Machine-learning estimates, not calculations

* beta-Si3N4 (space group P63/m), B on Si's site next to Te on N's site: surrogate HSE06 fixed-charge binding energy (q = +1) 2.24 eV
* zinc-blende GaAs (space group F-43m), Mo_Ga-S_As complex: ML-estimated HSE06 energy released by the reaction Mo_Ga(-1) + S_As(+1) → Mo_Ga–S_As(0) 0.8 eV